| formula | symmetry | system | functional | remark | transition level below conduction band (0/-1) [eV] |
|---|---|---|---|---|---|
| orthopyroxene MgGeO₃ | - | Sb-on-Ge substitution (Sb_Ge) | ML-DD-RSH-CAM | further charges may be stable | 1.66 |
| BaGa(BiO3)F2 | P63/m | S on F's site | ML-r2SCAN with HSE06 band edges | further charges may be stable | 3.25 |